Surrogate-model predictions

Formula  Functional  Remark  Work of interfacial separation [J m⁻²]
LaSn3 (110) on top of MgB2 (10-11)  estimated r2SCAN+rVV10  -  1.59
TiRu (110) on top of Pd3Te2 (010)  estimated r2SCAN+rVV10  -  3.09
Fm-3m Co2MnSn(110) on P-4m2 AlGaAs2(112) [zincblende (110)]  estimated r2SCAN+rVV10  this method failed a lab check: work of separation  1.88
P63/mcm Hf5Ge3(10-10) on Fd-3m HfW2(100)  estimated r2SCAN+rVV10  -  4.47